A fitted model's guesses (not simulated directly)

ML-DFT-r2SCAN run on orthorhombic Y₃ScS₆ (Pnnm) finished: electron band mass = 0.57 m₀
ML-r²SCAN+rVV10 run on tetragonal Rb₂SeBr₂Cl₄ (I4/mmm) finished: electron band mass = 0.45 m₀
ML-r²SCAN+rVV10 run on AgH33C32S2O6 (P21/m) finished: electron band mass = 6.0 m₀
ML-DFT-r2SCAN run on CaEu(OH)2Cl2 (P3m1) finished: electron band mass = 0.44 m₀
ML-DFT-r2SCAN run on rhombohedral Ra₃Er₂O₅I₂ (R3) finished: electron band mass = 0.37 m₀
ML-r²SCAN+rVV10 run on triclinic CaV₂O₂F₈ (P-1) finished: electron band mass = 18.9 m₀
ML-r²SCAN+rVV10 run on triclinic C₁₃H₁₀BrN₃O₃ (P-1) finished: electron band mass = 7.8 m₀
ML-r²SCAN+U run on EuCo4O8 (P-1) finished: electron band mass = 20.6 m₀
ML-r²SCAN+U run on Ni2ScNbO6 (Pc) finished: electron band mass = 6.5 m₀
ML-r²SCAN+rVV10 run on CuNbO3(CO2) (P1) finished: electron band mass = 2.05 m₀
ML-r²SCAN+U run on orthorhombic BaTa₂Si₄O₁₄ (Cmm2) finished: electron band mass = 2.57 m₀
ML-r²SCAN+rVV10 run on C15H13BrN2O (P21) finished: electron band mass = 6.3 m₀
ML-r²SCAN+rVV10, without spin-orbit coupling, over all directions run on orthorhombic CaGaAlS₄ (Cmcm) finished: electron band mass = 0.39 m₀
ML-DFT-r2SCAN run on AcBeGeH (P3m1) finished: electron band mass = 0.39 m₀
ML-r²SCAN+rVV10 run on monoclinic ordered Sn₀.₅Ge₀.₅Cl₂ (C2/m) finished: electron band mass = 0.58 m₀
ML-r²SCAN+rVV10 run on CdSn2O2BrF (Cm) finished: electron band mass = 0.61 m₀
ML-r²SCAN+rVV10 run on K2Mg2S3 (C2/m) finished: electron band mass = 0.33 m₀
ML-r²SCAN+rVV10 run on ZrTiN2I2 (Cm) finished: electron band mass = 0.72 m₀
ML-DFT-r2SCAN run on triclinic Gd₂B₄O₉ (P-1) finished: electron band mass = 47 m₀
ML-DFT-r2SCAN run on orthorhombic KGaH₄ (Cmcm) finished: electron band mass = 0.69 m₀
ML-DFT-r2SCAN run on orthorhombic LaAsO₄ (Cmc2₁) finished: electron band mass = 0.62 m₀
ML-r²SCAN+U run on Ni2MnGeO6 (Pna21) finished: electron band mass = 3.4 m₀
ML-DFT-r2SCAN run on cubic RbTaO₃ (Fd-3m) finished: electron band mass = 0.64 m₀
ML-DFT-r2SCAN run on monoclinic MnEr₂S₄ (Pm) finished: electron band mass = 0.63 m₀
ML-DFT-r2SCAN run on orthorhombic Bi₆O₇Cl₃F (Pnma) finished: electron band mass = 0.61 m₀
ML-DFT-r2SCAN run on orthorhombic LiInO₃ (Imm2) finished: electron band mass = 0.57 m₀
ML-r²SCAN+rVV10 run on orthorhombic LuSe₂ (Pnma) finished: electron band mass = 0.39 m₀
ML-DFT-r2SCAN run on orthorhombic MgGaVS₄ (Imma) finished: electron band mass = 0.89 m₀
ML-r²SCAN+rVV10 run on monoclinic C₆H₂Cl₃I (P2₁/c) finished: electron band mass = 3.4 m₀
ML-DFT-r2SCAN run on monoclinic Tl₂Ga₃(As₃O₁₀)(AsO₄)₂ (C2/c) finished: electron band mass = 0.80 m₀
ML-DFT-r2SCAN run on MgTi4(PO4)6 (R-3) finished: electron band mass = 26.9 m₀
ML-r²SCAN+rVV10, without spin-orbit coupling, over all directions run on Ca5Mg15Se4S16 (C2/c) finished: electron band mass = 0.50 m₀